Estimates for ideal, clean interfaces

According to ML-predicted r2SCAN+rVV10, a body-centered tetragonal In(101)/hexagonal LaGa$_2$(10$\bar{1}$1) stack has a work of separation of 1.56 J/m^2.
According to ML-predicted r2SCAN+rVV10, P4/nmm BaHBr(001) on P42/mnm MgSb2O6(100) has a work of separation of 0.75 J/m^2.